Estimates for ideal, clean interfaces

Calculations on trivanadium silicide (111) [Pm3̄n] on a LaCu₂(101̄0) [P6/mmm] substrate with estimated r2SCAN+rVV10 yield a work of separation (WoS) of 3.51 J/m^2. With estimated r2SCAN+rVV10, we obtain for Sr₂Nb₅O₉(001) [P4/mmm] on an indium monoselenide (0001) [P6̄m2] substrate (remark: this method failed a lab check: work of separation) a work of separation (WoS) of 0.86 J/m^2. With estimated r2SCAN+rVV10, we obtain for silicon(100) [Fd3̄m] on a zinc silicon arsenide (100) [I4̄2d] substrate a work of separation (WoS) of 1.68 J/m^2. Calculations on I41/amd Sn(110) on I4/mmm Ba2ZnN2(101) with estimated r2SCAN+rVV10 (remark: this method failed a lab check: work of separation) yield a work of separation (WoS) of 0.62 J/m^2. Calculations on TaIr₃(110) [Pm3̄m] on a calcium fluoride (110) [Fm3̄m] substrate with estimated r2SCAN+rVV10 (remark: this method failed a lab check: work of separation) yield a work of separation (WoS) of 1.39 J/m^2. With estimated r2SCAN+rVV10, we obtain for YGe(010) [Cmcm] on an OsAl₂(001) [I4/mmm] substrate (remark: this method failed a lab check: work of separation) a work of separation (WoS) of 2.24 J/m^2. Calculations on Pnma CoB(001) on C2/c GdNbO4(110) with estimated r2SCAN+rVV10 (remark: this method failed a lab check: work of separation) yield a work of separation (WoS) of 1.27 J/m^2. Calculations on Ni₂In₃(101̄0) [P3̄m1] on a zirconium monogermanide (010) [Pnma] substrate with estimated r2SCAN+rVV10 yield a work of separation (WoS) of 2.45 J/m^2. Calculations on Al(111) on SiO2(001) (α-cristobalite structure) with estimated r2SCAN+rVV10 (remark: this method failed a lab check: a work of adhesion's change between two substrates) yield an interfacial cleavage energy of 1.75 J/m^2. With estimated r2SCAN+rVV10, we obtain for CaAg(010) [Cmcm] on a magnesium tungstate (110) [P2/c] substrate (remark: this method failed a lab check: work of separation) a work of separation (WoS) of 1.17 J/m^2. Calculations on zirconium monotelluride (101̄1) [P6̄m2] on a magnesium diboride (101̄1) [P6/mmm] substrate with estimated r2SCAN+rVV10 yield a work of separation (WoS) of 2.08 J/m^2. With estimated r2SCAN+rVV10, we obtain for Pm-3n V3Si(110) on Fm-3m TaC(100) a work of separation (WoS) of 3.67 J/m^2.